Machine-learning estimates, not calculations

baddeleyite-type HfO2, fluorine atom at an interstitial site next to interstitial nitrogen by estimated HSE06 => binding energy (positive if they attract) (between neutral defects) 2.26 eV